# Machine-learning estimates for possibly hypothetical materials (not simulated directly)

Calculations on Ca5In2Si2 in Cmce with ML-r²SCAN yield a lowest plasmon frequency of 11.9 eV.

With ML-r²SCAN, we obtain for SrGaAlTe4 in P4/nbm a C66 of 16.9 GPa.

Calculations on MnSn2Ge4Rh4 in I-42m with ML-r²SCAN yield a bare intraband plasma frequency ħω_p of 2.66 eV.

Calculations on La4CuAl3 in P4/mmm with ML-r²SCAN yield a longitudinal sound velocity of 3.97 km/s.

With ML-r²SCAN, we obtain for antimony pentoxide (Sb2O5) in C2/c an IIR of the strongest band of 988 km/mol.

With ML-r²SCAN, we obtain for Ba4Al6O12S in I-43m an IIR of the strongest band of 6933 km/mol.

Calculations on Hg3Al2Se6 in R3 with ML-r²SCAN yield a lattice vibrational free energy at 100 K of 18.0 meV per atom.

Calculations on PtCa2 in P63/mmc with ML-r²SCAN yield an interband contribution to ε2 at 0.5 eV of 40.9.